Learned estimates of DFT results for real and hypothetical materials (not simulated directly).

| Compound | Theory | Remark | Separation work [J/m2] |
|---|---|---|---|
| double-layer GaSiTe | ML-r2SCAN+rVV10 | this method failed a lab check | 0.255 |
| bilayer SbAsO4 | ML-r2SCAN+rVV10 | this method failed a lab check | 0.436 |
| bilayer LuS3 | ML-r2SCAN+rVV10 | this method failed a lab check | 0.353 |
| double-layer Sn$_{2}$S$_{3}$ | ML-r2SCAN+rVV10 | this method failed a lab check | 0.303 |